## Au2 Ga1 Sr3 in Immm
ML-DFT (r2SCAN) results
wavelength of the reflectance dip: 427 nm

## As6 Ba2 Sn3 in P-62m
ML-DFT (r2SCAN) results
wavelength of the reflectance dip: 551 nm

## Co2 Ga5 Ti1 in I4/mmm
ML-DFT (r2SCAN) results
wavelength of the reflectance dip: 445 nm

## La1 Mg1 Sn1 in P6_3/mmc
ML-DFT (r2SCAN) results
wavelength of the reflectance dip: 553 nm

## Cu1 Ga1 Hf1 Sb1 in P4/nmm
ML-DFT (r2SCAN) results
wavelength of the reflectance dip: 546 nm

## Pt1 Sc1 in Pm-3m
ML-DFT (r2SCAN) results
wavelength of the reflectance dip: 423 nm

## Y2TaPt4Si3 in P-4m2
ML-DFT (r2SCAN) results
wavelength of the reflectance dip: 620 nm

## Mg1 Pd1 Zn2 in Cmcm
ML-DFT (r2SCAN) results
wavelength of the reflectance dip: 432 nm

## B2MgC in R-3m
ML-DFT (r2SCAN) results
wavelength of the reflectance dip: 468 nm

## Os3Sn7 in Im-3m
ML-DFT (r2SCAN) results
wavelength of the reflectance dip: 679 nm

## ScTi3Mg8 in P3m1
ML-DFT (r2SCAN) results
wavelength of the reflectance dip: 507 nm

## Y8AsP3Se4 in R-3m
ML-DFT (r2SCAN) results
wavelength of the reflectance dip: 673 nm

## Au4PbTe3 in Pm-3m
ML-DFT (r2SCAN) results
wavelength of the reflectance dip: 594 nm

## B2 O1 Y3 in P-3m1
ML-DFT (r2SCAN) results
wavelength of the reflectance dip: 477 nm

## La3 Pd2 Pt4 Te12 Y3 in Immm
ML-DFT (r2SCAN) results
wavelength of the reflectance dip: 509 nm

## Co1 Re1 Tb1 in P3m1
ML-DFT (r2SCAN) results
wavelength of the reflectance dip: 500 nm